ML-r²SCAN predicts that RhCoIr6 (P4/mmm) has a predicted electronic band gap of 0.0 eV.
ML-r²SCAN with HSE06 band edges gives the HfRh–Ga₂AsSb(001) interface (remark: this method failed a lab check) an Ec − EF at the interface of 0.0 eV.